{"formula": "Ba7Sr2Ga17Ag7Au7", "sg": "Cm", "xc": "ML-hybrid DFT (HSE06)", "predicted band gap [eV]": 0.0}
{"formula": "Pd6Cu7", "sg": "I4/mmm", "case": "(100) surface", "xc": "ML-RPBE", "adsorption energy of H by RPBE [eV]": -0.3}
{"formula": "BaCo2GeSi", "sg": "I4mm", "xc": "ML-DFT (r2SCAN)", "bulk modulus [GPa]": 64}
{"formula": "interface of gallium arsenide with SiSn (Sn fraction 0.03125), pseudomorphic on Si0.25Ge0.75(001)", "xc": "ML-HSE06 + spin-orbit coupling", "remark": "this method failed a lab check", "hole barrier from the first layer into the second [eV]": 0.1}
{"formula": "amorphous Ni37Fe27B26Sc10", "xc": "ML-DFT (r2SCAN)", "remark": "a learned potential made the glass", "formation energy [eV/atom]": -0.2}
{"formula": "CsRhS2", "sg": "R-3m", "xc": "ML-DFT (r2SCAN)", "shear modulus [GPa]": 37}
{"formula": "Sn15TaTe16", "sg": "R3m", "xc": "ML-r2SCAN+rVV10", "formation energy [eV/atom]": -0.2}
{"formula": "interface of LaSc0.25Y0.75O3 with potassium tantalate, pseudomorphic on AgNbO3(001)", "xc": "an ML model of a dielectric-dependent hybrid + spin-orbit coupling", "remark": "this method failed a lab check", "electron barrier from the first layer into the second [eV]": -3.1}
{"formula": "SrPd3Ga2", "sg": "C2/m", "xc": "ML-DFT (r2SCAN)", "predicted band gap [eV]": 0.0}
{"formula": "Ca2Sn3O8", "sg": "P63mc", "xc": "ML-r2SCAN, without spin-orbit coupling, over all directions", "electron effective mass [m_e]": 0.4}
{"formula": "amorphous Ge60Hf40 oxide", "xc": "ML-r2SCAN+rVV10", "remark": "a learned potential made the glass", "density [g/cm³]": 6.0}
{"formula": "RuAl(110) on MgF2(110) (rutile structure)", "xc": "ML-r2SCAN+rVV10", "remark": "this method failed a lab check", "work of separation [J/m²]": 0.6}
{"formula": "vanadium carbide (110) with a bismuth(0001) overlayer", "xc": "ML-r2SCAN+rVV10", "remark": "this method failed a lab check", "work of separation [J/m²]": 1.5}
{"formula": "Ag2MgZrO4", "sg": "P2/m", "xc": "ML-DFT (r2SCAN)", "shear modulus [GPa]": 37}
{"formula": "a-Si0.65Ca0.27Zr0.08O1.73", "xc": "ML-r2SCAN+rVV10", "remark": "a learned potential made the glass", "formation energy [eV/atom]": -3.1}
{"formula": "(001)-oriented Ru3CuGa surface", "sg": "Cmcm", "xc": "ML-DFT (r2SCAN)", "work function [eV]": 4.7}
{"formula": "Y4FeSn", "sg": "P-1", "xc": "ML-DFT (PBEsol)", "resistivity at 300 K [μΩ cm]": 193}
{"formula": "Te13H13NO2", "sg": "P21", "xc": "ML-r2SCAN+rVV10", "hole mass [m_e]": 1.3}
{"formula": "NiAgZn4", "sg": "C2/m", "xc": "ML-DFT (r2SCAN)", "bulk modulus [GPa]": 120}
{"formula": "(100)-oriented orthorhombic dinickel germanide surface", "xc": "ML-RPBE", "adsorption energy of O by RPBE [eV]": 1.0}
{"formula": "Au2Ge2Bi", "sg": "I4/mmm", "xc": "ML-DFT (r2SCAN)", "formation energy [eV/atom]": 0.1}
{"formula": "interface of β-AlIn0.25Ga0.75O3 with β-AlGaO3, pseudomorphic on β-Ga2O3(−201)", "xc": "an ML model of a dielectric-dependent hybrid + spin-orbit coupling", "remark": "this method failed a lab check", "electron barrier from the first layer into the second [eV]": 0.2}
{"formula": "CaCoSbO6", "sg": "C2/c", "xc": "ML-r2SCAN+U", "hole mass [m_e]": 5}
{"formula": "FeNb/amorphous zirconia", "xc": "ML-DFT (r2SCAN)", "remark": "a learned potential made the glass", "unrelaxed work of separation [J/m²]": 3.2}